- orthorhombic Cs2 Se3 Ti1 (Cmcm): ML-r2SCAN shifted to the HSE06 gap ideal solar cell efficiency η (thickness L = 0.5 μm, direct absorption) 27 %
- orthorhombic bismuth tetroxide (Pca2_1), (010) surface plane, from the bulk band edges: ML-r2SCAN+U conduction band minimum below the vacuum level 4.7 eV
- tetragonal Ca3 Mg1 O4 (P4/mmm): ML-r2SCAN electron effective mass mn* (density of states) 1.0 m_0
- ZrTiTe4 (P-3m1): ML-r2SCAN+rVV10 elastic constant C33 38 GPa
- monoclinic Ag1 Ce1 Cs1 S3 (P2_1/m): ML-r2SCAN energy spacing of the two uppermost valence bands 0.08 eV
- tetragonal Bi1 Mg2 Rb2 Sb1 (P4mm): ML-r2SCAN shifted to the HSE06 gap+SOC absorption threshold for vertical transitions at α = 1 μm⁻¹ 1.1 eV
- film of Bi2Se3O10(11-1) on Mg2V2O7(001): ML-r2SCAN+rVV10 with HSE06 band edges conduction band lineup (Bi2Se3O10 measured from Mg2V2O7) 0.7 eV
- monoclinic C2 Ir1 La1 (Cc): ML-r2SCAN vibrational free energy F_vib at T = 600 K -71 meV/atom
- cubic cobalt mononitride (Fm-3m): ML-r2SCAN clamped-ion polarisability 3.6 Å³ per formula unit
- CsLiMoO4 (Cc), (31-1) surface, from the bulk band edges: ML-r2SCAN conduction band minimum below the vacuum level 2.1 eV
- hexagonal Ba1 Ga1 Ni2 (P6_3/mmc): ML-r2SCAN highest phonon frequency ω_max 265 cm⁻¹
- orthorhombic Mg1 N2 Pb1 (Pna2_1): ML-r2SCAN maximum polar LO phonon wavenumber 636 cm⁻¹